ML-r²SCAN+rVV10 gives La<sub>0.63</sub>Ge<sub>0.2</sub>Hf<sub>0.17</sub>O<sub>1.685</sub> glass (remark: a learned potential made the glass) an energy of formation of -3.38 eV/atom. ML-DFT (r2SCAN) gives Ir<sub>28</sub>Pt<sub>5</sub>W<sub>67</sub> glass (remark: a learned potential made the glass) an energy of formation of 0.16 eV/atom. ML-DFT (r2SCAN) predicts that B<sub>25</sub>Fe<sub>7</sub>Ni<sub>68</sub> glass (remark: a learned potential made the glass) has an energy of formation of -0.09 eV/atom. ML-r²SCAN+rVV10 predicts that In<sub>0.7</sub>Al<sub>0.15</sub>Hf<sub>0.15</sub>O<sub>1.575</sub> glass (remark: a learned potential made the glass) has an energy of formation of -2.32 eV/atom. ML-r²SCAN+rVV10 gives amorphous Sn58Zn37In5 oxide (remark: a learned potential made the glass) an energy of formation of -1.70 eV/atom. ML-r²SCAN+rVV10 gives Si<sub>0.75</sub>B<sub>0.11</sub>Ti<sub>0.08</sub>Al<sub>0.06</sub>O<sub>x</sub>N<sub>y</sub> glass (N/(N+O) = 0.39) (remark: a learned potential made the glass) an energy of formation of -2.13 eV/atom. ML-r²SCAN+rVV10 gives Ge<sub>0.3</sub>Ga<sub>0.29</sub>Zn<sub>0.21</sub>W<sub>0.2</sub>O<sub>1.845</sub> glass (remark: a learned potential made the glass) an energy of formation of -1.90 eV/atom. ML-r²SCAN+rVV10 predicts that Hf<sub>0.47</sub>P<sub>0.24</sub>Ba<sub>0.21</sub>Li<sub>0.08</sub>O<sub>1.79</sub> glass (remark: a learned potential made the glass) has an energy of formation of -3.31 eV/atom.